## Sn₂PtZr(171) surface (Cmcm)
ML-r²SCAN results
surface energy per unit area: 0.73 J/m^2

## PdHf₃(211) surface (P4₂/n)
ML-r²SCAN results
surface energy per unit area: 1.90 J/m^2

## Y₃Sc₂Al₉Si₆Pt₆(010) surface (Pmn2₁)
ML-r²SCAN results
surface energy per unit area: 1.50 J/m^2

## InSr₅Cs₆F₁₈(111̄) surface (P1)
ML-r²SCAN+rVV10 results
surface energy per unit area: 0.42 J/m^2

## BaNaAsTe₃(212) surface (P4/mbm)
ML-r²SCAN results
surface energy per unit area: 0.25 J/m^2

## CaGe2N (P4/mmm), (001) surface
ML-r²SCAN results
surface energy per unit area: 0.60 J/m^2

## Nb5AlSb2 (I4/mcm), (111) surface
ML-r²SCAN+rVV10 results
surface energy per unit area: 2.16 J/m^2

## HfSnO4 (Pmn21), (010) surface
ML-r²SCAN results
surface energy per unit area: 1.33 J/m^2

## WTi₂N₃(011̄2) surface (R3̄m)
ML-r²SCAN results
surface energy per unit area: 1.52 J/m^2

## V₃Cu₂Mn₂(103) surface (Pnma)
ML-r²SCAN results
surface energy per unit area: 2.14 J/m^2

## Fe4Pt3 (P-1), (013) surface
ML-r²SCAN results
surface energy per unit area: 1.91 J/m^2

## In₂Pt₉Pd(104) surface (P4/mmm)
ML-r²SCAN results
surface energy per unit area: 1.51 J/m^2